Output of a DFT surrogate for possibly hypothetical materials:

According to ML-r²SCAN, monoclinic Hf$_{6}$Mg$_{3}$N$_{38}$Sc$_{9}$Ti$_{18}$ (#12) has a solar-weighted absorptance of an optically thick sample of 57.7 %.
At the ML-r²SCAN level, rhombohedral Pt$_{2}$Te$_{3}$ (platinum telluride) (#166) shows a luminous transmittance of a 10 nm thick film of 17.7 %.
According to ML-r²SCAN, tetragonal V$_{4}$Cr$_{2}$N (vanadium chromium nitride) (#99) has a plasmonic FOM (−Re ε/Im ε) at 633 nm of 0.00.
At the ML-r2SCAN+rVV10 level, orthorhombic MgIn$_{2}$Se$_{4}$ (magnesium indium selenide) (#62) shows a v$_{t}$ of 1.95 km/s.
According to ML-r²SCAN, tetragonal Rh$_{9}$RuGe$_{2}$ (rhodium ruthenium germanide) (#123) has an absorptive part of the interband relative permittivity at 1.5 eV of 59.0.
According to ML-r²SCAN, cubic Ni$_{21}$AlB$_{20}$ (nickel aluminum boride) (#221) has a v$_{t}$ of 3.95 km/s.
At the ML-r²SCAN level, monoclinic InLiP$_{2}$S$_{7}$ (#4) (calculated at 300 K) shows a frequency ω at which the normalized cumulative κ$_{L}$ reaches 90% of 72.8 cm⁻¹.
At the ML-r²SCAN level, rhombohedral Sc$_{3}$SnB$_{5}$ (scandium tin boride) (#166) shows an ε″(633 nm) of 14.7.
At the ML-r2SCAN+rVV10 and r2SCAN level, monoclinic CuMgSTe (#9) shows a highest electromechanical coupling k² in the thickness-shear mode of 3.9 %.
At the ML-r²SCAN level, monoclinic F$_{2}$Fe$_{4}$O$_{9}$Pb$_{2}$ (#12) (calculated at 300 K) shows a thermal-conductivity-weighted median phonon lifetime of 10.5 ps.
At the ML-r2SCAN+rVV10 with HSE06 band edges level, P6/mmm HfB2(10-11) on Im-3 IrP3(100) (remark: this method failed a lab check) shows a Schottky barrier to the valence band of -0.28 eV.
At the ML-r²SCAN level, orthorhombic Sm$_{3}$Co$_{4}$Ge$_{4}$ (samarium cobalt germanide) (#71) shows a density of 8.25 g cm⁻³.